Wherever a method is named below, the value is a machine-learned estimate of what it would give, not a calculation or measurement. Some random noise has been added.

Based on ML-estimated r2SCAN+rVV10, the relaxed adhesion energy (work per area to split the interface, minimized over which surface keeps the impurity) for pseudobrookite-type Ta3N5(110) coated with Ag(111), with 6.2 Zr atoms per square nanometre at the boundary (remark: this method failed its lab check) is estimated at 2.1 J/m².
The ML-estimated HSE06 defect-pair binding energy (all species neutral, positive for attraction) for a pair of adjacent defects in zinc-blende ZnS comprising the Zn vacancy and substitutional Bi on the S site is 2.18 eV.
For the pair binding energy (neutral charge states, negative if unbound) for a defect pair in germanium with Cr at a site normally held by Ge next to substitutional H, the ML-estimated HSE06 value is 1.5 eV.
Going by ML-estimated HSE06, the association energy (energy released on pairing, with all species neutral) for the nearest-neighbour pair of a single Mn interstitial and C substituting for Si in SiGe, ordered as zinc blende (the real alloy is random) should be 1.0 eV.
Here the defect-pair binding energy for an interstitial Cl atom immediately neighbouring Co substituting for Si in Si (Fd-3m) (remark: all defects neutral) is given by ML-estimated HSE06 as about 1.0 eV.
Based on ML-estimated HSE06, the defect-pair binding energy for an extra Ti atom between lattice sites and Sr on the Al sublattice on neighbouring sites in Al2O3 (C2/m) (remark: all defects neutral) is estimated at 6.38 eV.
The ML-estimated HSE06 result for the pair dissociation energy (energy needed to split the neutral pair into isolated neutral defects) of C at an interstitial site and Cu at an interstitial site on neighbouring sites in GaAs is 1.3 eV.
Based on ML-estimated r2SCAN, the interface segregation energy (referenced to the dopant inside the semiconductor, negative if the best interface site attracts it) for an interstitial Al atom placed at the VIr-on-Si(111) interface (remark: an idealized interface) is estimated at -2.0 eV.
